However they are worded, all statements below give machine-learned estimates of the named method's results, not calculations or measurements. Some random noise has been added.

With exchange and correlation described by estimated r2SCAN meta-GGA, the dopant segregation energy (positive if the dopant prefers the semiconductor interior to every interface site) for one Ti atom in an interstitial position in the interfacial region of YCu<sub>2</sub>/Ge(001) (remark: an idealized interface) is -2.5 eV.
Modelling the Sb_Si substitutional defect at the buried interface of RhSn (relaxed from COD 1538742)-covered Si(111) (remark: an idealized interface) with estimated r2SCAN meta-GGA, one finds that the interface segregation energy is -0.71 eV.
The segregation energy per dopant atom that estimated r2SCAN meta-GGA assigns to the Au interstitial in the interfacial region of CaGe (CrB type)/Ge(110) (remark: an idealized interface) is -2.2 eV.
At the estimated r2SCAN meta-GGA level, the bulk-to-interface transfer energy (dopant energy at the best interface site minus that in the semiconductor) for PtGe<sub>2</sub> on Si(110) with one C atom in an interstitial position at the interface (remark: an idealized interface) is about -1.7 eV.
